Properties predicted by machine learning for known or invented materials

With ML-r²SCAN+rVV10, we obtain for HgCs₄As₂ (R3̄m, no. 166) a modulus of rigidity of 5.2 GPa.
Calculations on Co₃ZnAl₁₀Mn₆Hf₂ (P3̄m1, no. 164) with ML-DFT (r2SCAN) yield a modulus of rigidity of 81 GPa.